Estimated by a model fitted to DFT

At the estimated r2SCAN+rVV10 level, cubic TaN(100) deposited on cubic SrMg(100) shows a work of separation of 1.73 J m⁻².
According to estimated r2SCAN+rVV10, Pm-3m LaSn3(110) on P6/mmm NbAu2(10-10) has a work of separation of 3.27 J m⁻².
According to estimated r2SCAN+rVV10, trigonal CaMg2N2(10-11) deposited on chalcopyrite MgGeAs2(110) has a work of separation of 0.72 J m⁻².
According to estimated r2SCAN+rVV10, I-4 Ni3P(110) on Cmcm SrSn(010) has a work of separation of 1.41 J m⁻².
At the estimated r2SCAN+rVV10 level, cubic TlBr(110) deposited on rhombohedral RbSmS2(0001) shows a work of separation of 0.31 J m⁻².
According to estimated r2SCAN+rVV10, orthorhombic GdScO3(100) deposited on orthorhombic CaSnO3(001) has a work of separation of 3.04 J m⁻².
According to estimated r2SCAN+rVV10, tetragonal Hf2Si(101) deposited on cubic CoSi2(111) has a work of separation of 3.59 J m⁻².
At the estimated r2SCAN+rVV10 level, hexagonal MoC(10-10) deposited on orthorhombic Ba2PdF6(100) (remark: this method failed a lab check: work of separation) shows a work of separation of 0.86 J m⁻².